Machine-learning estimates, not calculations

ML-estimated r²SCAN+rVV10 run on film of Nb3B2 (110) on YSb (100) finished: W_sep = 2.43 J/m2